Estimates for ideal, clean interfaces

Q: What does surrogate r2SCAN+rVV10 give for SiO2(101) (P41212) covered by hexagonal Tb(0001) (remark: this method failed a lab check: work of separation)?
A: The ideal work of separation is 3.2 J m-2.

Task: estimate the surrogate r2SCAN+rVV10 result for fcc Pt(111) covered by hexagonal AuSn(10-11).
Answer: ideal work of separation 2.94 J m-2

Q: What does surrogate r2SCAN+rVV10 give for tetragonal Ta2Ni(211) covered by fcc Al(111)?
A: The ideal work of separation is 4.16 J m-2.

Q: What does surrogate r2SCAN+rVV10 give for P63/mmc CuScO2(11-22) on Fm-3m Li2S(110)?
A: The ideal work of separation is 1.15 J m-2.

Task: estimate the surrogate r2SCAN+rVV10 result for P63/mmc Hf(0001) on F-43m AlP(100) (remark: this method failed a lab check: work of separation).
Answer: ideal work of separation 3.02 J m-2

Task: estimate the surrogate r2SCAN+rVV10 result for P4132 Nb3Al2C(100) on Pm-3m NiAl(110).
Answer: ideal work of separation 3.22 J m-2

Q: What does surrogate r2SCAN+rVV10 give for orthorhombic CsS(010) covered by L12 VIr3(100) (remark: this method failed a lab check: work of separation)?
A: The ideal work of separation is 1.72 J m-2.

Q: What does surrogate r2SCAN+rVV10 give for monoclinic LaVO4(010) covered by orthorhombic Nb5B6(010) (remark: this method failed a lab check: work of separation)?
A: The ideal work of separation is 2.24 J m-2.

Task: estimate the surrogate r2SCAN+rVV10 result for Mo2N(101) covered by Ca(111) (remark: this method has passed no lab check, and failed one on pairs that react).
Answer: ideal work of separation 2.83 J m-2

Q: What does surrogate r2SCAN+rVV10 give for rhombohedral IrF3(10-11) covered by β-Mo2N(001) (remark: this method failed a lab check: work of separation)?
A: The ideal work of separation is 3.09 J m-2.

Task: estimate the surrogate r2SCAN+rVV10 result for tetragonal MnO2(100) covered by rhombohedral Ni3S2(10-11) (remark: this method failed a lab check: work of separation).
Answer: ideal work of separation 0.91 J m-2

Task: estimate the surrogate r2SCAN+rVV10 result for Al-terminated Ti2AlC(0001) covered by Sc(0001) (remark: this method has passed no lab check, and failed one on pairs that react).
Answer: ideal work of separation 2.97 J m-2

Task: estimate the surrogate r2SCAN+rVV10 result for B2 HoMg(100) covered by NaCl-type ThGe(100).
Answer: ideal work of separation 2.07 J m-2

Q: What does surrogate r2SCAN+rVV10 give for Fm-3m Cu(110) on P4/nmm PbBrF(001) (remark: this method failed a lab check: work of separation)?
A: The ideal work of separation is 0.5 J m-2.

Q: What does surrogate r2SCAN+rVV10 give for orthorhombic ScSi(010) covered by D03 Fe3Al(111)?
A: The ideal work of separation is 2.98 J m-2.

Task: estimate the surrogate r2SCAN+rVV10 result for B-terminated YB2(0001) covered by In(101) (remark: this method has passed no lab check, and failed one on pairs that react).
Answer: ideal work of separation 2.43 J m-2

Q: What does surrogate r2SCAN+rVV10 give for Pm-3m SrTiO3(110) on Pnma GeSe(100)?
A: The ideal work of separation is 0.4 J m-2.

Task: estimate the surrogate r2SCAN+rVV10 result for pyrochlore Bi2Ir2O7(100) covered by body-centered tetragonal In(001).
Answer: ideal work of separation 2.14 J m-2

Q: What does surrogate r2SCAN+rVV10 give for trigonal La2O3(0001) covered by fcc Pd(110) (remark: this method failed a lab check: work of separation)?
A: The ideal work of separation is 1.35 J m-2.

Q: What does surrogate r2SCAN+rVV10 give for orthorhombic Fe3Al2Si4(001) covered by tetragonal NbAs(101)?
A: The ideal work of separation is 4.26 J m-2.

Task: estimate the surrogate r2SCAN+rVV10 result for rutile-structured SiO2(110) covered by Pt(111) (remark: this method failed a lab check: a work of adhesion's change between two substrates).
Answer: ideal work of separation 0.73 J m-2

Q: What does surrogate r2SCAN+rVV10 give for cubic AlP(110) covered by orthorhombic Sr2Sn(100)?
A: The ideal work of separation is 0.84 J m-2.

Task: estimate the surrogate r2SCAN+rVV10 result for hexagonal WC(11-20) covered by orthorhombic HfSi(001).
Answer: ideal work of separation 3.51 J m-2

Q: What does surrogate r2SCAN+rVV10 give for Fm-3m Ag(110) on Pm-3m YPt3(110)?
A: The ideal work of separation is 3.61 J m-2.